Estimated by a model fitted to DFT

estimated r2SCAN+rVV10 gives hexagonal Be(10-11)/rhombohedral B6As(10-11) (remark: this method failed a lab check: work of separation) a W_sep of 2.63 J/m^2.

estimated r2SCAN+rVV10 gives orthorhombic Cu3Sn(021)/hexagonal Zr5Al3C(10-10) a W_sep of 2.75 J/m^2.

estimated r2SCAN+rVV10 gives cubic Pd(110)/tetragonal V3S(110) a W_sep of 3.64 J/m^2.

estimated r2SCAN+rVV10 predicts that orthorhombic Nb3B4(101)/monoclinic TiO(001) has a W_sep of 3.31 J/m^2.

estimated r2SCAN+rVV10 gives tetragonal HfSiS(001)/cubic NbC(100) a W_sep of 0.7 J/m^2.

estimated r2SCAN+rVV10 gives rhombohedral MoB2(10-11)/cubic CdS(110) (remark: this method failed a lab check: work of separation) a W_sep of 2 J/m^2.

estimated r2SCAN+rVV10 predicts that R-3m MoB2(10-11) on P6/mmm SrAg5(10-10) has a W_sep of 2.53 J/m^2.

estimated r2SCAN+rVV10 gives Pbcn W2C(010) on P42/mnm MgF2(101) (remark: this method failed a lab check: work of separation) a W_sep of 0.97 J/m^2.

estimated r2SCAN+rVV10 gives cubic Ge(111)/cubic Rb2O(100) a W_sep of 0.58 J/m^2.

estimated r2SCAN+rVV10 gives cubic HoMg(110)/trigonal MgO2H2(0001) (remark: this method failed a lab check: work of separation) a W_sep of 0.72 J/m^2.

estimated r2SCAN+rVV10 predicts that hexagonal NiAs(10-10)/cubic ZrB12(111) has a W_sep of 2.11 J/m^2.

estimated r2SCAN+rVV10 predicts that cubic Ir(100)/tetragonal YSi2(001) has a W_sep of 6.72 J/m^2.

estimated r2SCAN+rVV10 gives La(001) on a rhenium diboride-type ReB2(10−10) substrate (remark: this method has passed no lab check, and failed one on pairs that react) a W_sep of 3.31 J/m^2.

estimated r2SCAN+rVV10 gives tetragonal Pt2Si(112)/orthorhombic Cu3Ge(100) a W_sep of 2.57 J/m^2.

estimated r2SCAN+rVV10 predicts that cubic Fe3O4(100)/tetragonal CdGeAs2(100) (remark: this method failed a lab check: work of separation) has a W_sep of 0.81 J/m^2.

estimated r2SCAN+rVV10 predicts that Pb(001) on TaN(10−10) (tungsten carbide structure) (remark: this method has passed no lab check, and failed one on pairs that react) has a W_sep of 0.84 J/m^2.

estimated r2SCAN+rVV10 gives Fm-3m YB12(100) on Pm-3m Sr3SnO(110) a W_sep of 1.29 J/m^2.

estimated r2SCAN+rVV10 gives Pm-3m TbZn(110) on P6/mmm LaZn5(11-21) a W_sep of 2.17 J/m^2.

estimated r2SCAN+rVV10 gives tetragonal Ta2Se(001)/cubic PbS(100) (remark: this method failed a lab check: work of separation) a W_sep of 0.4 J/m^2.

estimated r2SCAN+rVV10 gives Ni(001) on a Ga2O3(0001) (corundum type) substrate (remark: this method failed a lab check: a work of adhesion's change between two substrates) a W_sep of 1.85 J/m^2.

estimated r2SCAN+rVV10 gives hexagonal NbN(10-10)/hexagonal Ho(10-10) a W_sep of 3.49 J/m^2.

estimated r2SCAN+rVV10 predicts that Pm-3m ScF3(110) on I4/mmm Sr2ZnN2(001) has a W_sep of 0.55 J/m^2.

estimated r2SCAN+rVV10 predicts that cubic Ir2P(110)/cubic ScF3(110) (remark: this method failed a lab check: work of separation) has a W_sep of 0.6 J/m^2.

estimated r2SCAN+rVV10 gives hexagonal NdGa2(10-12)/cubic HfIr3(110) a W_sep of 4.34 J/m^2.

estimated r2SCAN+rVV10 gives hexagonal Zr5Si3(0001)/tetragonal MnPd(110) a W_sep of 3.23 J/m^2.

estimated r2SCAN+rVV10 predicts that tetragonal Mo2N(100)/monoclinic LaNbO4(010) (remark: this method failed a lab check: work of separation) has a W_sep of 1.05 J/m^2.

estimated r2SCAN+rVV10 gives cubic Rh(111)/monoclinic Bi2In4S9(001) (remark: this method failed a lab check: work of separation) a W_sep of 2.05 J/m^2.

estimated r2SCAN+rVV10 predicts that cubic Cu(111)/hexagonal SrPd5(0001) has a W_sep of 3.39 J/m^2.

estimated r2SCAN+rVV10 gives cubic K2PtCl6(111)/trigonal CaI2(0001) a W_sep of 0.16 J/m^2.

estimated r2SCAN+rVV10 predicts that RuAl(110) on a TaN-terminated ε-Fe2N-type Ta2N(10−11) substrate (remark: this method has passed no lab check, and failed one on pairs that react) has a W_sep of 3.35 J/m^2.

estimated r2SCAN+rVV10 gives Fd-3m ZrMo2(110) on P63/mmc Zn(0001) a W_sep of 3.32 J/m^2.

estimated r2SCAN+rVV10 gives rhombohedral MoB2(10-14)/tetragonal BaTiO3(110) (remark: this method failed a lab check: work of separation) a W_sep of 1.37 J/m^2.